Predictions of a model fitted to DFT for real and hypothetical materials

When amorphous Ti0.56Si0.44O0.8N0.8 is calculated with ML-r2SCAN+rVV10 (remark: a learned potential made the glass), the formation energy is -2.18 eV atom⁻¹. When amorphous Ge0.81Si0.12Hf0.07O2 is calculated with ML-r2SCAN+rVV10 (remark: a learned potential made the glass), the formation energy is -1.99 eV atom⁻¹. When amorphous Si19In6Te75 is calculated with ML-r2SCAN+rVV10 (remark: a learned potential made the glass), the formation energy is 0.00 eV atom⁻¹. We ran ML-r2SCAN+rVV10 on amorphous Te72Se18Al10 (remark: a learned potential made the glass) and found that its formation energy is -0.06 eV atom⁻¹. When amorphous Co61Zr31P8 is calculated with ML-r2SCAN meta-GGA (remark: a learned potential made the glass), the formation energy is -0.24 eV atom⁻¹. When amorphous Se60Al36Si4 is calculated with ML-r2SCAN+rVV10 (remark: a learned potential made the glass), the formation energy is -0.84 eV atom⁻¹. When amorphous Al2O3-P2O5 (31 mol% P2O5, balance Al2O3) is calculated with ML-r2SCAN+rVV10 (remark: a learned potential made the glass), the formation energy is -2.95 eV atom⁻¹. We ran ML-r2SCAN+rVV10 on amorphous H49O31Si20 (2.020 g/cc) (remark: a learned potential made the glass) and found that its formation energy is -1.23 eV atom⁻¹.